A fitted model's guesses for real and hypothetical materials (not first-principles results)

Nd3Si2O8Cl (Pnma, #62) was studied in ML-HSE06 (remark: 4f levels left out), where its predicted E_g equals 6.32 eV.

Within ML-r²SCAN, AlPO3 (Pnma, #62) (temperature: 300) is found to have a directionally averaged lattice thermal conductivity κ_l at 300 K for a monoisotopic composition (Peierls–Boltzmann equation, r2SCAN) of 10.4 W/m·K.

PbSnO3/Ba0.5Ca0.5Zr0.25Hf0.75O3 on SrZr0.75Sn0.25O3(001) was studied in an ML model of a dielectric-dependent hybrid + spin-orbit coupling (remark: this method failed a lab check), where its valence-band offset (PbSnO3 minus Ba0.5Ca0.5Zr0.25Hf0.75O3) equals 0.92 eV.

Within an ML model of a learned potential, amorphous As54Ta46 oxynitride with 5% N is found to have a ρ_mass of 5.17 g/cm3.

Zn2Ga12BiAs4 (R-3m) was studied in ML-r²SCAN, where its plasma frequency ω_p equals 4.04 eV.

The (010) surface of Hf6V9Ir5W (Pmm2) was studied in ML-RPBE, where its DFT-RPBE adsorption energy E_ads of O equals -2.61 eV.

monolayer ZrSe2 on PdTe2 was studied in ML-r2SCAN+rVV10 with HSE06 band edges (remark: this method failed a lab check), where its n-type SBH equals 0.26 eV.

Paired Co-on-Sb and Sb-on-Co antisites in Nd7Nb3Co7Sb15 (P4/nmm, #129) (charge: 0) was studied in ML-r²SCAN, where its energy required to interchange two atoms on nearby lattice sites equals 2.66 eV.

Hydrogen in an interstitial position (H_i) in Ag2CdSnSe2S2 (C2, #5) was studied in an ML model of the study of a defect (r2SCAN+rVV10, against HSE06's band edges) (remark: further charges may be stable), where its defect formation energy at mid-gap under the most favorable growth conditions equals 1.07 eV.

Within ML-r²SCAN, a Ta9VO25(100) slab (I-4, #82) is found to have a specific surface energy of 1.04 J/m^2.

CdUO4 (P21/c, #14) was studied in ML-r2SCAN+U, where its bulk modulus K equals 117 GPa.

amorphous Ta0.56Ti0.35Bi0.09O2.235 was studied in ML-r2SCAN+rVV10 (remark: a learned potential made the glass), where its energy of formation equals -3.01 eV per atom.

amorphous Hf0.42Al0.23Y0.21La0.14OxNy (N/(N+O) = 0.24) was studied in ML-r2SCAN with HSE06's shift (remark: a learned potential made the glass; this method failed a lab check), where its predicted optical band gap E_g from the Tauc plot equals 3.93 eV.

Sr-terminated cubic perovskite-structured SrVO3 (001) with an Os (0001) overlayer was studied in ML-r2SCAN+rVV10 (remark: this method failed a lab check), where its ideal work of separation equals 1.20 J/m^2.

amorphous Si0.83Sc0.12Ge0.05O1.94 was studied in ML-r2SCAN+rVV10 (remark: a learned potential made the glass), where its energy of formation equals -2.98 eV per atom.

Within ML-r²SCAN, WMnRhIr (Pmmm) is found to have a plasma frequency ω_p of 5.19 eV.

A dilute solid solution of aluminum in Lu (Im-3m, #229) was studied in ML-r²SCAN, where its solution enthalpy referenced to the pure solute element equals -0.68 eV.

SbMgZn (P-62m, #189) was studied in ML-r2SCAN, quasi-harmonic to first order, where its r2SCAN-calculated average linear thermal expansivity at T = 300 K equals 19.4 ppm/K.

largely disordered TaAl in contact with a-HfO2 was studied in ML-r²SCAN (remark: a learned potential made the glass), where its unrelaxed work of adhesion equals 2.85 J/m^2.

Within ML-r2SCAN on a learned potential's paths, cadmium vacancy diffusion in CdSnP2 (I-42d, #122) (ion charge: 2, path: the easiest) is found to have an activation barrier for hopping of 1.19 eV.

Within ML-r2SCAN+rVV10 with HSE06 band edges, Fm-3m Al(100) on Im-3 CoSb3(110) (remark: this method failed a lab check) is found to have an n-type SBH of 0.59 eV.

amorphous As25Ge8Se26Te41 was studied in ML-r2SCAN+rVV10 (remark: a learned potential made the glass), where its E equals 17.4 GPa.

Y9Co5Ni3Pd3 (Pnma) was studied in ML-r²SCAN, where its plasma frequency ω_p equals 1.59 eV.

a scheelite-type RbReO4(100) slab was studied in ML-r2SCAN+rVV10, where its valence band maximum below the vacuum level equals 7.77 eV.